1. SrZr0.25Sn0.75O3/LaScO3 heterojunction grown on BaSn0.25Ti0.75O3(001): an ML model of a dielectric-dependent hybrid + SOC (remark: this method failed a lab check) Ev(SrZr0.25Sn0.75O3) - Ev(LaScO3) -0.68 eV